# ML estimates for known or invented materials

When the FeRu2Au15In2 (110) surface (C2/m) is calculated with ML-r²SCAN, the specific surface energy is 1.04 J/m2. When AlGaAs2(112) (P-4m2) [zincblende (110)] covered by Ru(0001) (P63/mmc) is calculated with ML-r2SCAN+rVV10 (remark: this method failed a lab check), the work per unit area to separate the interface into two free surfaces is 2.73 J/m2. We ran ML-r2SCAN+rVV10 on a-Zr-Al-Hf-O (cation ratio Zr:Al:Hf = 51:35:14) (remark: a learned potential made the glass) and found that its formation energy is -3.53 eV per atom. When Fm-3m CoSi2(110) on R-3c Ga2O3(0001) is calculated with ML-r2SCAN+rVV10 with HSE06 band edges (remark: this method failed a lab check), the E_c − E_F at the interface is 1.17 eV. When a dilute Cr impurity in Al (aluminium) (P63/mmc) is calculated with ML-r²SCAN, the solution enthalpy referenced to the pure solute element is -0.23 eV. We ran ML-r2SCAN+rVV10 on RbSrScCl6 (P-31c) and found that its predicted energy gap is 4.63 eV. We ran ML-r2SCAN, without spin-orbit coupling, over all directions on LuMg7Sn7HO22 (Pm) and found that its average electron effective mass is 0.36 m_0. When H_{i} in LaVO4 (lanthanum orthovanadate) (I41/amd) is calculated with ML-HSE06 (remark: further charges may be stable), the E(0/+) - E_VBM is 3.29 eV.